Learned estimates of DFT results for materials that may not exist (not calculations):

CdTiN2 in Pna21; ML-r2SCAN meta-GGA (remark: without LO-TO splitting); highest phonon wavenumber at q = 0 (without LO–TO splitting): 785 1/cm
amorphous Pr0.8Al0.2O1.5 on Si; ML-r2SCAN with hybrid band edges (remark: a learned potential made the glass; this method failed a lab check; 4f levels left out); ΔE_c (Pr0.8Al0.2O1.5 relative to Si): 1.88 eV
ZrNi2Si2 contact to AlGaN2 (0001); ML-r2SCAN meta-GGA; interfacial energy: 0.59 J/m^2
K2CrF8 in C2/m, No. 12; ML-r2SCAN meta-GGA; effective mass of a hole (m*_h): 12.2 m_e
VSi2 contact to ZnO (0001); ML-r2SCAN meta-GGA; interfacial energy: 0.09 J/m^2
CaAu5 contact to AlGaAs2 (110); ML-r2SCAN meta-GGA; interfacial energy: 0.30 J/m^2
a-Ge26Si24As50; ML-r2SCAN+rVV10 (remark: a learned potential made the glass); modulus of elasticity: 57 GPa
ZnGa6Al12 in R-3; ML-r2SCAN meta-GGA; compression modulus: 78 GPa
Pb0.5Sr0.5TiO3/Ba0.5Ca0.5Hf0.25Sn0.75O3 heterostructure (substrate: GdScO3(001)); an ML model of a dielectric-dependent hybrid + spin-orbit coupling (remark: this method failed a lab check); valence band offset (Sr0.5Pb0.5TiO3 relative to Ba0.5Ca0.5Hf0.25Sn0.75O3): 1.75 eV
Ru (0001)/ZrO2-terminated cubic perovskite-structured BaZrO3 (001) stack; ML-r2SCAN+rVV10 with HSE06 band edges; barrier height Φ_Bn: 1.79 eV
amorphous Ga45Zn27W16In12 oxide; ML-r2SCAN with HSE06's shift (remark: a learned potential made the glass; this method failed a lab check); predicted Tauc gap: 3.76 eV
La5Hf2PbO in I4/mcm, No. 140; ML-r2SCAN meta-GGA; plasma frequency ω_p: 2.04 eV